Machine-learning estimates, not calculations

CaMg2N2(0001) on BP(111)B
functional: ML-r2SCAN+rVV10
work of separation: 2.73 J m-2

P63/mmc Co(10-11) on Pnma SrCaGe(100)
functional: ML-r2SCAN+rVV10
remark: this method failed a lab check: work of separation
work of separation: 1.58 J m-2

YH2(110) on SrMg2N2(10-11)
functional: ML-r2SCAN+rVV10
remark: this method failed a lab check: work of separation
work of separation: 1.43 J m-2

Ba2CaWO6(110) on cubic CdS(100)
functional: ML-r2SCAN+rVV10
work of separation: 1.19 J m-2